Neural-network predictions for possibly hypothetical materials (not simulated directly).

NaSb3O8 (Cm) / ML-r2SCAN / optical dielectric constant: 3.61
Si0.67Hf0.16Zr0.17O0.63N0.91 glass / ML-r²SCAN+rVV10 (remark: a learned potential made the glass) / mass density ρm: 4.53 g/cc
Mg0.37Ba0.33Hf0.3O0.52N0.52 glass / ML-r²SCAN+rVV10 (remark: a learned potential made the glass) / mass density ρm: 5.99 g/cc
Ba3SiS (Pnma) / ML-r2SCAN / estimated bandgap: 0.35 eV
rhombohedral LaSrSbTe (No. 160), Sr(La) defect / ML-HSE06 (remark: further charges may be stable) / charge-state transition level (0/1+) referenced to the VBM: 0.01 eV
amorphous Ni65Si29Al6 / ML-r2SCAN (remark: a learned potential made the glass; the modulus is about 15% above a fully relaxed glass's) / Young modulus: 138 GPa
monoclinic GaH2P3O10·2H2O (No. 13) / ML-HSE06 / optical dielectric constant: 2.36
HfO2–Al2O3–TiO2 glass (57.8 mol% HfO2, 15.6 mol% Al2O3, 26.6 mol% TiO2) / ML-r²SCAN+rVV10 (remark: a learned potential made the glass) / mass density ρm: 6.89 g/cc
rhombohedral SnMgGe3O9 (No. 148), Va(O)× defect, O-rich conditions / ML-r2SCAN / defect formation enthalpy ΔHf: 4.74 eV
Y10C3Sb4 (I4/mmm), (001) surface / ML-r2SCAN / vacuum work function: 2.74 eV
SrZr0.25Sn0.75O3/Ba0.5Ca0.5Hf0.75Ge0.25O3 heterostructure, coherently strained to (001)-oriented NdGaO3 / an ML model of a dielectric-dependent hybrid + SOC (remark: this method failed a lab check) / band offset CBM(Ba0.5Ca0.5Hf0.75Ge0.25O3) − CBM(SrZr0.25Sn0.75O3): 0.71 eV
rhombohedral ordered SbTe0.5Se1.25S1.25 (No. 166) / ML-r²SCANh / estimated bandgap: 0.64 eV
AlN (Fm-3m), Zn on Al's site / an ML model of the study of a defect (r²SCAN, against HSE06's band edges) (remark: further charges may be stable) / ΔHf of the defect at EF = E_VBM + Eg/2 in its most favorable growth limit: 0.53 eV
Cu2ZnSnS4(001) on a HfO2(001) [Pbca] substrate / ML-r²SCAN+rVV10 (remark: this method failed a lab check) / ideal work of separation (W_sep): 0.92 J m⁻²
ZrTeSe4 homobilayer / ML-r²SCAN+rVV10 (remark: this method failed a lab check) / work of adhesion (Wad): 0.274 J m⁻²
cubic W3Ge2 (tungsten germanide) (No. 213) / ML-r2SCAN / estimated bandgap: 0.00 eV